# Output of a DFT surrogate (not simulated directly)

ML-r2SCAN+D3 run on amorphous gallium-germanium-selenium (17 at.% Ga, 20 at.% Ge and 63 at.% Se) (remark: a learned potential made the glass) finished: estimated gap without tail states = 1.70 eV